Q: What does ML-r2SCAN meta-GGA give for Ni with As in solid solution (600 K)?
A: The grain-boundary segregation free energy ΔG_seg is -0.6 eV.

Q: What does ML-r2SCAN with HSE06 band edges give for a MoNi3/GaN (0001) Schottky contact (remark: this method failed a lab check)?
A: The electron barrier height is 1.0 eV.

Q: What does ML-r2SCAN meta-GGA give for SrPd2Pt (space group R-3m, rhombohedral)?
A: The bulk modulus B_0 is 118 GPa.

Q: What does ML-r2SCAN meta-GGA give for ordered Ba0.5Ca1.5Ge (space group Pmc21, orthorhombic)?
A: The high-frequency dielectric constant is 14.

Q: What does ML-r2SCAN meta-GGA give for a (11-1)-oriented surface of CaCuO2(O2) (space group P-1, triclinic) (from the bulk band edges)?
A: The ionization potential is 5.7 eV.

Task: estimate the ML-r2SCAN+U result for Cs2KMnF6 (space group C2/m).
Answer: rigidity modulus 15 GPa

Task: estimate the ML-r2SCAN meta-GGA result for the (Mg_Pd + Pd_Mg) defect complex in Ba2MgPd2 (space group C2/m, monoclinic) (charge: 0).
Answer: formation energy of a close antisite pair 0.9 eV

Q: What does ML-r2SCAN meta-GGA give for Ce6Be4Cr2C12O3 (space group C2/c, monoclinic)?
A: The plasma frequency ω_p is 1.0 eV.

Q: What does ML-r2SCAN, quasi-harmonic to first order give for DyNaO2 (space group R-3m)?
A: The direction-averaged linear expansion coefficient α_L(300 K) computed with the r2SCAN functional is 14 10⁻⁶/K.

Q: What does ML-r2SCAN meta-GGA give for a MoRe electrode on a-ZrO2 (remark: a learned potential made the glass; this method failed a lab check)?
A: The WF_eff is 4.1 eV.

Q: What does ML-r2SCAN with HSE06's shift give for amorphous ZrO2-ZnO-SiO2 (molar ratio 42:36:22) (remark: a learned potential made the glass; this method failed a lab check)?
A: The estimated Tauc-plot optical bandgap is 5.1 eV.

Q: What does ML-r2SCAN+rVV10 give for Sr3AsSe2 (space group P-62m, hexagonal)?
A: The electron effective mass m* is 0.4 m_e.